Estimated by a model fitted to DFT

At the ML-predicted HSE06 level, interstitial C next to interstitial Cu in m-HfO2 (remark: shallow levels aren't counted) shows a +1/-1 charge-state transition energy above the VBM of 3.26 eV.
At the surrogate HSE06 level, the nearest-neighbour configuration of the C_Zr substitutional defect and F on the O sublattice in Hf0.5Zr0.5O2 in hafnia's polar orthorhombic form, with Hf and Zr in alternate (001) planes shows a Fermi-level-dependent binding energy at the conduction band's bottom of 1.82 eV.
According to surrogate HSE06, a nearest-neighbor pair of a Co atom at an interstitial site and Mg on the Zr site in monoclinic ZrO2 has a binding energy (Fermi level at the conduction band's bottom) of 0.3 eV.
According to ML-estimated r2SCAN, migration of interstitial iron in Si in Fd-3m (diamond-cubic, charge +2) has a migration barrier of 0.77 eV.
According to surrogate HSE06, Al on B's site next to O on N's site in bulk hexagonal BN (remark: shallow levels aren't counted) has a thermodynamic charge transition level (+1/0) from the valence band of 3.58 eV.
At the surrogate HSE06 level, tellurium substituting for oxygen beside a germanium atom occupying a silicon site in low quartz (SiO2) shows a neutral-state association energy of 0.63 eV.
According to ML-predicted HSE06, Re at a site normally held by C and an interstitial H atom on neighbouring sites in 4H-SiC has a binding energy for E_F pinned at the valence band's top of -0.67 eV.
At the surrogate HSE06 level, Cd on Al moving with a neighbouring V_Al, q = -4 in Al2O3 in C2/m (θ-phase) shows a migration barrier of 2.43 eV.
At the surrogate HSE06 level, the Mn_Ga-Cr_i pair in wurtzite GaN shows an energy lowering upon pairing, Mn_Ga(-1) + Cr_i(+2) → Mn_Ga–Cr_i(+1) of 1.91 eV.
At the surrogate HSE06 level, interstitial N next to interstitial vanadium (V, which isn't a vacancy) in beta-Ga2O3 in C2/m shows an E_bind (energy released on pairing) for (N_i–vanadium_i)⁺ formed from N_i⁻ + vanadium_i²⁺ of 1.92 eV.
According to ML-HSE06, a nearest-neighbor pair of a Ni atom at an interstitial site and a Mn_i interstitial in anatase TiO2 has a binding energy of the pair in charge state +7 of -0.93 eV.
At the ML-estimated HSE06 level, tungsten at an aluminum site paired with interstitial iron in wurtzite AlN shows a binding energy (positive if they attract) (Fermi level at the conduction band's bottom) of 1.32 eV.
According to ML-estimated HSE06, the Ni interstitial immediately neighbouring a vacancy on the O sublattice in zincite (ZnO) has a pair binding energy at total charge +3 of -0.84 eV.
At the estimated HSE06 level, a defect pair of silicon replacing aluminum and vanadium at an interstitial site in B3 AlAs shows an E_bind (> 0 is attractive) for Si_Al• + vanadium_i• ⇌ (Si_Al-vanadium_i)•• of -0.26 eV.
According to ML-estimated HSE06, Al in place of one In atom paired with Mg at an In site in cubic InP in F-43m has a binding energy of the complex formed via Al_In(0) + Mg_In(-1) → Al_In–Mg_In(-1) of -0.01 eV.
At the surrogate HSE06 level, the first-neighbour pair formed by substitutional Zn on the Ga site and the Mn_In substitutional defect in InGaZnO4 in P2/m (an ordered alloy) shows a binding energy for E_F pinned at the valence band's top of 0.15 eV.
According to ML-HSE06, Co interstitial with charge -1 in orthorhombic Si2N2O has a migration barrier of 0.51 eV.